crystal; space group; system; functional; 50% thermal conductivity accumulation frequency [1/cm]
RaCo2P2SO7; R-3, rhombohedral; absolute temperature 300 K; ML-r2SCAN+U; 49
PdAs2S4; C2/c, monoclinic; absolute temperature 300 K; ML-r2SCAN+rVV10; 38
RbLaTiO4; P4/nmm; at 300 K; ML-DFT-r2SCAN; 68
YBiMg6O9; I-42m, tetragonal; absolute temperature 300 K; ML-r2SCAN+U; 88
Ga8SbN7; F-43m, cubic; absolute temperature 300 K; ML-DFT-r2SCAN; 81
Ba4Sn3GeS6O2; I-4c2; at 300 K; ML-r2SCAN+U; 32
InGaTe3; P61, hexagonal; absolute temperature 300 K; ML-DFT-r2SCAN; 20
Mg18CdIn2Co3O28; Pm; at 300 K; ML-DFT-r2SCAN; 80
MgRh2S4; Fd-3m, cubic; absolute temperature 300 K; ML-DFT-r2SCAN; 60
LiLuTiO4; P4/nmm; at 300 K; ML-DFT-r2SCAN; 63
PdSn3P4; I-42m; at 300 K; ML-DFT-r2SCAN; 48
K6OAt4; R-3c, rhombohedral; absolute temperature 300 K; ML-r2SCAN+rVV10; 20
SrPd(SeO3)2; C2/c, monoclinic; absolute temperature 300 K; ML-DFT-r2SCAN; 45
Ba7Bi6Os3O28; Pmmn, orthorhombic; absolute temperature 300 K; ML-DFT-r2SCAN; 41
Cd3TcTePtO9; P1; at 300 K; ML-DFT-r2SCAN; 40
calcium borophosphate; P3121, trigonal; absolute temperature 300 K; ML-DFT-r2SCAN; 137
La2Co2TeSeO12; P-1; at 300 K; ML-r2SCAN+U; 62
Al2Bi9O14F5; P-3m1, trigonal; absolute temperature 300 K; ML-DFT-r2SCAN; 35
Zn3In2Fe4SeS11; P1, triclinic; absolute temperature 300 K; ML-DFT-r2SCAN; 35
ZrTe7Se8O32; P1; at 300 K; ML-DFT-r2SCAN; 32
Sr2YCr3O7; Pmmm, orthorhombic; absolute temperature 300 K; ML-r2SCAN+U; 89
CeOF; P4/nmm; at 300 K; ML-DFT-r2SCAN; 79
NbSe2Br2; C2/m, monoclinic; absolute temperature 300 K; ML-r2SCAN+rVV10; 36
BiCd2ScO6; R3; at 300 K; ML-DFT-r2SCAN; 46